Output of a DFT surrogate for known or invented materials.

ML-r²SCAN+rVV10 run on Fm-3m CaS(100) on Pm-3m LaSn3(110) (remark: this method failed a lab check) finished: work of separation = 0.75 J/m²
ML-r²SCAN+rVV10 run on La2O3(01-11) [P-3m1] deposited on KZnF3(100) [Pm-3m] (remark: this method failed a lab check) finished: work of separation = 1.41 J/m²